Estimates, from a fitted model

# ML-estimated coefficient of thermal conductivity [W/m·K]; ML-estimated enthalpy of formation from the elements [eV/atom]; ML-estimated Debye temperature [kelvin]; ML-estimated melting point [K]
Ni3Sb4Pd3 = 25.9 -0.40 250 1227
ZnSnP1.71As0.29 (#122) = 3.77 -0.30 340 1137
MnTaSe3 = 2.76 -0.90 190 1494
PbPd3Br10 = 0.70 -0.54 120 537
IrHfSb = 7.5 -1.02 270 2255
TiSiO4 = 6.1 -3.20 730 1677
NbEu3O7 (#225) = 1.69 -3.36 390 2239
Nd0.02Yb0.98VO4 = 4.18 -3.14 420 2064
Pd2Ga2Nb4CaS16 = 1.87 -1.00 280 1276
MnAsSe3 = 3.41 -0.42 190 912
Mo2Er2O7 (#12) = 3.36 -2.93 470 1958
CuFeEuSrO5 = 4.12 -2.35 390 1672
C0.98O0.02 = 622 -0.03 1600 2206
ScAgSe2 = 1.08 -1.24 220 1408
P0.5Zr0.62Ir0.98Sb0.9 = 3.83 -0.82 270 1763
BeFe1.94Cr0.06S4 = 4.98 -0.71 360 1306